Surrogate-model predictions for real and hypothetical materials.

| formula | space group | case | functional | remark | result |
|---|---|---|---|---|---|
| Ga2Se3 (010) [Cc]/ZnSnSb2 (110) [I-42d] interface | - | - | ML-r²SCAN+rVV10 with HSE06 band edges | - | valence band discontinuity ΔEv (positive if higher in the film) -1.17 eV |
| Fe (110) [Im-3m] on top of SnO2 (110) [P42/mnm] | - | - | ML-r²SCAN+rVV10 | this method failed a lab check | interface separation energy 2.32 J/m2 |
| InAs (111)A [F-43m]/CaZn2As2 (0001) [P-3m1] interface | - | - | ML-r²SCAN+rVV10 with HSE06 band edges | - | valence band discontinuity ΔEv (positive if higher in the film) -0.20 eV |
| tin monoselenide | Pnma | substitutional oxygen on the tin site (O(Sn)) | ML-r²SCAN+rVV10 with HSE06 band edges | further charges may be stable | E(+1/0) - E_VBM 0.03 eV |
| cesium dicyanamide | Cmcm | vacant cesium site (Va(Cs)) | ML-HSE | further charges may be stable | E(0/-1) - E_VBM 0.89 eV |
| amorphous Co58B37Hf5 | - | - | ML-r²SCAN | a learned potential made the glass; the modulus is about 15% above a fully relaxed glass's | Young's modulus 218 GPa |
| Ti3ScN | Cmcm | neutral N vacancy, N-rich | ML-r²SCAN | - | formation enthalpy 4.78 eV |
| crystalline MgNb on top of a-ZrO2, with 7 interfacial O atoms per nm² | - | - | ML-r²SCAN | a learned potential made the glass; this method failed a lab check | effective gate work function φm,eff 3.47 eV |